formula; symmetry; system; theory; remark; result
orthorhombic ordered Ca₀.₇₅Ba₀.₂₅Te(201); Cmmm; -; ML-r2SCAN+rVV10; -; E_vac − E_VBM 4.67 eV
orthorhombic barium osmium silicide BaOs₃Si₄; Pmm2; -; ML-DFT (r2SCAN); -; resistivity ρ at 300 K 53 μΩ cm
AlGaN₂(10-10)/RuGa interface; -; -; ML-DFT (r2SCAN); -; areal energy density of the interface 1.88 J m-2
amorphous Mg₂₇.₂Al₁₁.₄Si₂.₆Ta₂.₆O₅₆.₁; -; -; an ML model of a learned potential; -; volumetric mass density 3.44 g/cm³
amorphous Al₃₀.₃Si₅.₂Ca₄.₄O₆₀.₂; -; -; ML-r2SCAN+rVV10; a learned potential made the glass; formation energy per atom (E_form) -3.21 eV atom⁻¹
film of Hf₃Be on hafnium oxide; -; -; ML-DFT (r2SCAN); "a learned potential made the glass; this method failed a lab check"; effective metal work function 3.50 eV
orthorhombic ScMg₅Au₂ intermetallic; Immm; -; ML-DFT (r2SCAN); -; bulk modulus K 62 GPa
amorphous ZrSbTeS (atomic ratio Zr:Sb:Te:S = 6:23:47:24); -; -; ML-r2SCAN+rVV10; a learned potential made the glass; volumetric mass density 5.18 g/cm³
CsLa12As6Te9; P42/mnm; -; ML-r2SCAN+rVV10; -; bulk modulus K 46.0 GPa
amorphous Ti0.9Y0.1O1.95 on InGaAs2; -; -; ML-r2SCAN with hybrid band edges, after melting in r2SCAN; this method failed a lab check; electron injection barrier 1.49 eV
amorphous Al₁₃.₈Si₁₀.₄Y₁₀.₁Ti₃O₆₂.₇; -; -; an ML model of a learned potential; -; volumetric mass density 3.45 g/cm³
tetragonal magnesium beryllium tin arsenide MgBeSn₂As₄; I-4; indium incorporated on the beryllium sublattice; ML-DD-RSH-CAM; further charges may be stable; E(+1/0) - E_VBM 1.37 eV